# Predictions of a model fitted to DFT for materials that may not exist

ML-DFT (r2SCAN) predicts that amorphous Y64Sb36 oxynitride with 9% N (remark: a learned potential made the glass) has an estimated E_gap (incl. tail states) of 2.95 eV.

ML-DFT (r2SCAN) predicts that amorphous Cu0.74Ta0.15B0.11 (remark: a learned potential made the glass) has a volumetric mass density of 10.34 g/cm^3.

ML-r2SCAN with HSE06 band edges gives Nb at the W position in Ag2W2O7 (silver pyrotungstate) [No. 2] (remark: further charges may be stable) a (0/−1) level relative to the valence band maximum of 0.64 eV.

ML-r2SCAN+rVV10 with HSE06 band edges predicts that cubic K2Te (111) on a cubic GaAs (100) substrate, coincidence cell 2 has a ΔE_v (K2Te relative to GaAs) of -0.98 eV.

ML-DFT (r2SCAN) gives MnZnGe [No. 127] a plasma frequency ω_p of 3.36 eV.

ML-r2SCANh gives Sr4Ti11O26 [No. 1] a high-frequency dielectric constant of 4.67.

ML-r2SCAN+rVV10 predicts that Cu(C2H8N2)(C2O4) [No. 12] (remark: without LO-TO splitting) has a highest phonon wavenumber at q = 0 (without LO–TO splitting) of 3478 1/cm.

ML-DFT (r2SCAN) gives Zr4Si6Ni3Ge6Bi [No. 35] a K_0 of 123 GPa.

ML-DFT (r2SCAN) predicts that MgSb4S8 [No. 1] has a r2SCAN high-frequency relative permittivity of 8.8.

an ML model of a learned potential gives amorphous Ge14Sb20Se66 a volumetric mass density of 4.61 g/cm^3.

ML-DFT (r2SCAN) predicts that BaScF5 [Immm] has a shear modulus G of 25.7 GPa.

ML-DFT (r2SCAN) predicts that Ca3YMg2Te6P4 [P3m1] has a shear modulus G of 17.4 GPa.

ML-DFT (r2SCAN) gives the (211) surface of IrMg3 [No. 136] a vacuum work function of 3.69 eV.

an ML model of a learned potential gives amorphous As51Ta49 oxide a volumetric mass density of 5.13 g/cm^3.

ML-DFT (r2SCAN) gives the (100) surface of Lu5Ge2 [No. 15] a γ_surf of 1.25 J m⁻².

ML-DFT (r2SCAN) gives Ti4Sn3PbO16 [I41/a] a hole mass of 3.7 m_e.